Estimated by a model fitted to DFT

* cubic silicon carbide (space group F-43m, cubic), migration of the N_C–v_C pair, 3C, 2- charge state: ML-estimated DFT (r2SCAN) migration barrier 3.78 eV